Estimated by a model fitted to DFT

SnO [P4/nmm], Cr migration by the interstitial mechanism, tetragonal, charge +2 | ML-r2SCAN | activation energy for migration 0.79 eV
bixbyite In2O3, interstitial Ni atoms [0] | ML-HSE06 | long-range migration barrier 0.99 eV